A fitted model's guesses for real and hypothetical materials (not first-principles results).

At the ML-DFT (r2SCAN) level, SnFe6V5 (space group #71) shows a ħω_p of 2.85 eV. According to ML-DFT (r2SCAN), a crystalline W3AlC4/amorphous HfO2 gate stack, with 7 interfacial O atoms per nm² (remark: a learned potential made the glass; this method failed a lab check) has an effective work function of 4.15 eV. At the ML-DFT (r2SCAN) level, a Bi3Ta/amorphous ZrO2 gate stack (remark: a learned potential made the glass) shows a rigid work of separation of 0.28 J/m2. At the ML-hybrid DFT (HSE06) level, Sc2Ge2O7 (space group #12) shows an estimated electronic band gap of 6.27 eV.